Machine-learning estimates, not calculations

When a complex of yttrium on the silicon site and fluorine on the oxygen site in alpha-quartz silicon dioxide is calculated with ML-hybrid DFT (HSE06), the binding energy (positive if they attract) (between neutral defects) is 6.33 eV.